ML estimates (not calculations):

Within ML-r2SCAN+rVV10, Au2 Ir1 Sn1 (P6₃cm, No. 185) is found to have a net magnetic moment of 0.000 μB/atom.
ordered Si₁.₅Sn₁.₅NiIr₂ (Pmmm, No. 47) was studied in ML-r2SCAN meta-GGA, where its absorption of a small sphere in water (700 to 1350 nm) equals 5.62 μm²/μm³.
LuZr3Zn9Pd3 (R-3) was studied in ML-r2SCAN meta-GGA, where its elastic constant (C33) equals 192 GPa.
Bi2PtO4 (P4/ncc) (at 300 K) was studied in ML-r2SCAN meta-GGA, where its tunnelling percent of conductivity equals 6.2.
Within ML-r2SCAN meta-GGA, Nb2 Ni3 O12 Ti2 (C2/m, No. 12) is found to have a longitudinal sound speed of 7.33 km/s.
A neutral vacancy on the O sublattice in K1 Ni1 O2 (Cmcm, No. 63) was studied in ML-r2SCAN meta-GGA, where its change of the net moment by a vacancy equals 0.006 μB.
Within ML-r2SCAN meta-GGA, Al24 In3 Mg1 Mn6 Nb2 (R3, No. 146) is found to have a density of 4.30 g/cm³.
Within ML-r2SCAN meta-GGA, F4 Rb1 Y1(001) surface (Cmcm, No. 63) (from the bulk band edges) is found to have an electron affinity of 0.95 eV.
Nb6 Sc1 Sn6 (P6/mmm, No. 191) was studied in ML-r2SCAN meta-GGA, where its interband ε2 (2 eV) equals 19.4.
C₂₄H₁₀Br₂F₈N₄ (P1̄, No. 2) was studied in ML-r2SCAN+rVV10, where its predicted least direct gap equals 2.48 eV.
Al2SbI8 (Cm) was studied in ML-r2SCAN+U+rVV10, where its density equals 4.19 g/cm³.
Mn4 Pd24 Pt2 Se3 (C2/m, No. 12) was studied in ML-r2SCAN meta-GGA, where its width of hyperbolic range equals 0.000 eV.
Ge5 Mo7 Pd21 Si14 Ti6 (C2/m, No. 12) was studied in ML-r2SCAN meta-GGA, where its states at Fermi level equals 0.389 per eV per atom.
Within ML-r2SCAN meta-GGA, Ga5 Ir2 Sc1 (Immm, No. 71) is found to have an elastic constant (C12) of 103 GPa.
Within ML-r2SCAN meta-GGA, Ag2 Cu2 In9 Sc11 (Cmmm, No. 65) is found to have a permittivity at 633 nm (ε2) of 18.4.
Within ML-r2SCAN meta-GGA, Mn6 Sc1 Zn11 Zr3 (Pmc2₁, No. 26) is found to have an interband ε2 (5 eV) of 8.26.